ML-HSE06 + spin-orbit coupling gives the interface of Ge1−xSnx (x = 0.0625) with Si0.4375Ge0.53125Sn0.03125 grown on Si0.75Ge0.25(110) (remark: this method failed a lab check) a valence band offset of Ge0.9375Sn0.0625 with respect to Si0.4375Ge0.53125Sn0.03125 of 0.54 eV.
ML-r2SCAN+rVV10 predicts that the ordered Mg0.75Zn0.25Te(010) surface (space group Pmn21) has a specific surface energy of 0.40 J/m2.
ML-r2SCAN meta-GGA predicts that the intermetallic Li3Al(310) surface (space group Pm-3n) has a vacuum work function of 3.16 eV.
ML-r2SCAN meta-GGA predicts that a neutral C vacancy defect (VC) in Hf5Ga3C (hafnium gallium carbide) (space group P63/mcm) (μ_C at the C-rich limit) has a ΔEf of 1.63 eV.
ML-r2SCAN+rVV10 with HSE06 band edges predicts that P4/mbm Nb3Si2(111) on Cc Ga2S3(010) (remark: this method failed a lab check) has an Ec − EF at the interface of 1.27 eV.
ML-r2SCAN meta-GGA predicts that Ta2SrGe3 (tantalum strontium germanide) (space group P-3m1) has a modulus of rigidity (G) of 47.3 GPa.
ML-r2SCAN meta-GGA predicts that Li2Tl14Zn7Se16 (space group Pmma) has a static εr of 33.6.
ML-HSE06 + spin-orbit coupling predicts that the interface of GaAs1−xSbx (x = 0.4375) with Si1−xGex (x = 0.96875) grown on ZnSe(001) (remark: this method failed a lab check) has a valence band offset of GaAs0.5625Sb0.4375 with respect to Si0.03125Ge0.96875 of -0.04 eV.
ML-r2SCAN meta-GGA predicts that the Ca6Sb3P6Pd2Rh3(10-2) surface (space group P21) has a vacuum work function of 3.86 eV.
ML-r2SCAN+rVV10 predicts that a VSe2 contact to 1L phosphorene has an unrelaxed work of separation W_sep of 0.32 J/m2.
ML-r2SCAN meta-GGA gives the (001) surface of Ra3Ta2O7 (space group I4/mmm) a vacuum work function of 2.28 eV.
ML-r2SCAN+U gives CrF5 (space group P21) a hole mass of 21.6 m₀.
ML-r2SCAN meta-GGA gives LiIrSn4 (space group I4/mcm) a Drude plasma energy ħΩ_p of 2.58 eV.
ML-r2SCAN+rVV10 gives Rb2Ta5Tl3Se5 (rubidium tantalum thallium selenide) (space group R-3m) a heat of formation of -0.68 eV atom⁻¹.
ML-r2SCAN meta-GGA gives a-Si0.65Al0.12Zn0.12Mg0.11O1.71 (remark: a learned potential made the glass) a low-frequency dielectric constant of 5.58.
ML-r2SCAN meta-GGA predicts that the Cu(Br) alloy at 700 K has a ΔG_seg at grain boundaries of -1.12 eV.
ML-r2SCAN meta-GGA predicts that NbSi (niobium silicide) (space group Cmcm) (remark: without LO-TO splitting) has a highest optical phonon frequency at Γ of 443 1/cm.
ML-r2SCAN with HSE06's shift predicts that a-Ge0.28Si0.41Te0.17Se0.14 (remark: a learned potential made the glass; this method failed a lab check) has a predicted Tauc gap energy ET of 0.84 eV.
ML-r2SCAN meta-GGA gives Gd3O5 (gadolinium oxide) (space group P63/mcm) a heat of formation of -3.43 eV atom⁻¹.
ML-RPBE gives the (102) facet of BaCu6As4 (barium copper arsenide) (space group I4/mmm) an E_ads(H) from RPBE of 0.00 eV.
ML-r2SCAN+rVV10 gives BaYThN3 (barium yttrium thorium nitride) (space group P63/mmc) a modulus of rigidity (G) of 60 GPa.
an ML model of a dielectric-dependent hybrid + spin-orbit coupling gives the interface of La0.5Y0.5Al0.25In0.75O3 with KxAg1−xTaO3 (x = 0.5) grown on GdScO3(001) (remark: this method failed a lab check) a conduction band offset of K0.5Ag0.5TaO3 with respect to La0.5Y0.5Al0.25In0.75O3 of -1.64 eV.
ML-r2SCAN meta-GGA predicts that the Zn3Te2S(10-1) surface (space group Cc) (from the bulk band edges) has an ionization potential of 5.52 eV.
ML-r2SCAN+rVV10 gives the (001) surface of AlAsSe4 (space group C2/c) a specific surface energy of 0.13 J/m2.